Note: every value here is a machine-learned estimate of the named method's result; none was calculated or measured. Some random noise has been added.

Within surrogate HSE, the binding energy E<sub>b</sub> (neutral defects, positive if bound) for the complex formed by Pt in an interstitial position and Al-site Si in rhombohedral perovskite lanthanum aluminate comes to 0.8 eV.
The surrogate HSE prediction for the binding energy of the complex for neutral defects (positive = bound) of the (Ti_Si + S_i) complex in ZrSiO4 (I41/amd) is about 1.9 eV.
Surrogate HSE puts the Eb for neutral defects (energy released on pairing) for a pair made of Ga-site Ag and As-site O in cubic gallium monoarsenide at about 2.02 eV.
For a system consisting of a complex of a Bi-on-Zn substitution and interstitial Au (Bi_Zn–Au_i) in monoclinic InGaZnO4 (indium gallium zinc oxide) (P2/m, ordered alloy), the surrogate HSE complex binding energy for neutral pair from neutral constituents (energy released on pairing) is 0.73 eV.
If surrogate HSE is used for N on O's site next to S on O's site in anatase TiO2 (I41/amd), the resulting binding energy (positive if they attract) (between neutral defects) is 0.08 eV.
Property: binding energy (positive if they attract) (between neutral defects); system: the Se_O-F_O complex in quartz (silica) (P3_221, no. 154); surrogate HSE value: 0.1 eV.
